A fitted model's guesses for possibly hypothetical materials

the lanthanum titanium hafnium oxide La4Ti5Hf4O22 (C2/m) was studied in ML-r2SCAN+U and PBEsol+U, where its total intensity of the IR-active modes equals 44042 km/mol.

the cesium platinum uranium sulfide Cs2Pt3US6 (Fmmm) was studied in ML-r2SCAN+rVV10 and PBEsol+U, where its total intensity of the IR-active modes equals 1467 km/mol.

Within ML-r²SCAN, Ni2SnGe4O12 (Pmn21) is found to have a total intensity of the IR-active modes of 12757 km/mol.

the potassium gallium hydride K2Ga12H12 (Fm-3) was studied in ML-r²SCAN, where its total intensity of the IR-active modes equals 9167 km/mol.

CaIn12Si4O27 (P-3) was studied in ML-r²SCAN, where its total intensity of the IR-active modes equals 26858 km/mol.

CaInBP2O8(OH)2 (C2/c) was studied in ML-r2SCAN+U and HSE06, where its total intensity of the IR-active modes equals 14240 km/mol.

the lanthanum tungsten oxide LaWO4 (C2/c) was studied in ML-PBEsol+U, where its total intensity of the IR-active modes equals 6561 km/mol.

Within ML-r²SCAN, Cu3NbTeSe2S (Cm) is found to have a total intensity of the IR-active modes of 308 km/mol.

Within ML-r2SCAN+rVV10 and r2SCAN, the strontium tin selenide Sr2SnSe3 (Immm) is found to have a total intensity of the IR-active modes of 1809 km/mol.

the rubidium gold gallium chloride Rb2AuGaCl6 (P1) was studied in ML-r2SCAN+rVV10 and r2SCAN, where its total intensity of the IR-active modes equals 953 km/mol.

Si2SnS6 (Pmm2) was studied in ML-r²SCAN, where its total intensity of the IR-active modes equals 3684 km/mol.

Within ML-r2SCAN+rVV10 and r2SCAN, Sn2(FeF4)F3 (Pnma) is found to have a total intensity of the IR-active modes of 3746 km/mol.

Na3IO3 (P2/m) was studied in ML-r2SCAN+U and HSE06, where its total intensity of the IR-active modes equals 2538 km/mol.

Within ML-r2SCAN+U and HSE06, BaSrBiSbO6 (P-1) is found to have a total intensity of the IR-active modes of 10063 km/mol.

SmSb7Te12 (C2/m) was studied in ML-r2SCAN+rVV10 and r2SCAN, where its total intensity of the IR-active modes equals 10907 km/mol.

Within ML-r²SCAN, BaSnTeO5F2 (P21/c) is found to have a total intensity of the IR-active modes of 5003 km/mol.

MgSnP14 (Pnma) was studied in ML-r²SCAN, where its total intensity of the IR-active modes equals 1600 km/mol.

Within ML-r2SCAN and HSE06, Nb13Tl2GaO36 (Pmmm) is found to have a total intensity of the IR-active modes of 48618 km/mol.

CsRbSnGeS3 (P-1) was studied in ML-r2SCAN+rVV10 and r2SCAN, where its total intensity of the IR-active modes equals 1543 km/mol.

Within ML-r²SCAN, the indium gallium phosphide InGa2P3 (Cc) is found to have a total intensity of the IR-active modes of 2043 km/mol.

Within ML-r2SCAN and PBEsol+U, the cadmium gallium aluminum sulfide CdGaAlS4 (I-4) is found to have a total intensity of the IR-active modes of 2569 km/mol.

the lithium vanadium silver oxide Li2V3AgO9 (P32) was studied in ML-PBEsol+U, where its total intensity of the IR-active modes equals 15631 km/mol.

the yttrium indium sulfide YInS3 (P21/m) was studied in ML-r²SCAN, where its total intensity of the IR-active modes equals 2355 km/mol.

Within ML-r2SCAN+rVV10 and r2SCAN, RaSrLa4Po8 (P222) is found to have a total intensity of the IR-active modes of 2368 km/mol.